* Cs2PbTe2O6 in R-3m: ML-r²SCAN formation enthalpy -1.40 eV per atom